Task: estimate the ML-r2SCAN shifted to the HSE06 gap result for AgTlAs2O7 (space group P21).
Answer: reciprocal dispersive power 17

Q: What does ML-r2SCAN+rVV10 shifted to the HSE06 gap give for monoclinic Sb₄O₄BrF₃ (space group Pm)?
A: The reciprocal dispersive power is 21.